formula	symmetry	case	method	remark	result
Nb3Tm4Y2N9	Pnma, #62	-	ML-r2SCAN meta-GGA	-	Im ε_inter at ħω = 1.5 eV 12
GaAuPd2	Fmmm, #69	-	ML-r2SCAN meta-GGA	-	reflectance at a wavelength of 633 nm 63 %
AuRbSe	Cmcm, #63	N_Se defect, at the chemical potential limit most favorable to the defect	ML-r2SCAN+rVV10 with HSE06 band edges	further charges may be stable	formation energy at the VBM for charge state +1 3.5 eV
Rb2GeSi3O9	P63/m, #176	-	ML-r2SCAN meta-GGA	-	polaron binding energy for electrons 155 meV
Mg2In2Se2S3	P-3m1	at 300 K	ML-r2SCAN+rVV10	-	C_v-weighted anharmonic phonon linewidth as % of frequency 2.5
P63/mmc MoSe2(0001) on I41/amd YSi2(001)	-	-	ML-r2SCAN+rVV10	-	shortest interatomic distance across the interface 3.0 Å
Co3CaGe7	R-3c, #167	-	ML-r2SCAN meta-GGA	-	Im ε_inter at ħω = 1 eV 24
Hf2CuO5	P21/c, #14	-	ML-r2SCAN shifted to the HSE06 gap with spin–orbit coupling	-	estimated offset of the absorption onset above the band gap 0.04 eV
Ga2AgBaSi	Imm2, #44	-	ML-r2SCAN meta-GGA	-	imaginary part of the relative permittivity at 633 nm 20
BaSr3Cu4C8O24	P-1	-	ML-DD-r2SCANH with spin-orbit coupling	-	bandgap difference (lowest direct − fundamental, DD-r2SCANH) 0.04 eV
CuAuTi2	Cmcm, #63	-	ML-r2SCAN meta-GGA	-	solar absorptivity of the opaque material 43 %
Ba6YMn7B6Mo2O30	P21/m	at 300 K	ML-r2SCAN+U	-	four-phonon percentage of the total scattering rate of heat-carrying phonons 9